Predictions of a model fitted to DFT for possibly hypothetical materials (not calculations)

Sr₇Li₃O₂ (space group I4/mmm, No. 139) by ML-DFT-r2SCAN → G 11.4 GPa